tetragonal In6TeSe6S5 in I4_1md was studied in ML-r2SCAN+rVV10 shifted to the HSE06 gap, where its real part of the refractive index at 589 nm with the electric field perpendicular to c equals 3.19.

monoclinic SrYAuTe3 in P2_1/m was studied in ML-r2SCAN+rVV10, where its ΔE_f with SOC equals -1.37 eV atom⁻¹.

Within ML-r²SCAN, the (111) surface of tetragonal YbO2 (ytterbium dioxide) in P4/nmm is found to have an isotropic part of the surface stress tensor (positive for tension) of 1.92 N/m.

Ba6NpO12 in R-3 was studied in ML-r²SCAN, where its μ_0M equals 0.048 T.

CuRhF5 in C2/c was studied in ML-r2SCAN+U, where its Young modulus equals 55 GPa.

orthorhombic KHf8Ti2C2SN4 in Amm2 was studied in ML-r²SCAN, where its DOS at E_F equals 0.334 per eV per atom.

Within ML-r²SCAN, orthorhombic ordered K1.5Rb0.5ZrI4.5Br1.5 in Aea2 is found to have a r2SCAN band gap without spin-orbit coupling of 2.03 eV.

Within ML-r²SCAN, Ca4Sb2O9 in P-3c1 is found to have a phonon free energy F_ph(600 K) of -47 meV per atom.

Within ML-HSE06, tetragonal NaGaTe2 in I-42d is found to have a reflectance in the transparent region below the gap of 0.171.

Within ML-r²SCAN, orthorhombic Cr7Co4Si2Ge3 in Imma is found to have a ν of 0.215.

Within ML-r2SCAN+U and HSE06, trigonal AgCoRhF6 in P312 is found to have a maximum longitudinal piezoelectric coefficient e_33* of 0.07 C/m2.

Within ML-r2SCAN+rVV10, orthorhombic CsScSe2 in Imm2 is found to have a Debye characteristic temperature from the first moment of the phonon spectrum of 246 K.